Pd5C3Bi (P-3), (10-14) surface / ML-r2SCAN / surface energy γ 0.89 J/m2
ScAg2Si2 (No. 139), (110) surface plane / ML-r2SCAN / surface energy γ 1.08 J/m2
SrMgNiH4 (P213), (100) surface / ML-r2SCAN / surface energy γ 0.73 J/m2
Sr3PtTe4 (No. 12), (111) surface plane / ML-r2SCAN / surface energy γ 0.36 J/m2
LiCu2Ba (No. 225), (110) surface plane / ML-r2SCAN / surface energy γ 0.38 J/m2
Na3SnTe4 (No. 121), (102) surface plane / ML-r2SCAN+rVV10 / surface energy γ 0.27 J/m2
Ba3Ge6O12N2 (No. 8), (010) surface plane / ML-r2SCAN / surface energy γ 1.05 J/m2
SrAg2Ga2 (No. 129), (112) surface plane / ML-r2SCAN / surface energy γ 0.78 J/m2
Zn2Au (No. 63), (001) surface plane / ML-r2SCAN / surface energy γ 0.85 J/m2
Ba2NdPt2 (No. 139), (103) surface plane / ML-r2SCAN / surface energy γ 0.50 J/m2
Mg7SnTe8 (No. 2), (1-12) surface plane / ML-r2SCAN+rVV10 / surface energy γ 0.38 J/m2
Ti4InC2Bi (No. 187), (20-21) surface plane / ML-r2SCAN / surface energy γ 1.49 J/m2
Ru2TaAl (No. 225), (221) surface plane / ML-r2SCAN / surface energy γ 3.35 J/m2
Ti5ScC3 (C2/m), (112) surface / ML-r2SCAN / surface energy γ 2.26 J/m2
Zn2InO4 (No. 2), (100) surface plane / ML-r2SCAN / surface energy γ 0.75 J/m2
AgCo2BS4 (No. 82), (110) surface plane / ML-r2SCAN+rVV10 / surface energy γ 0.77 J/m2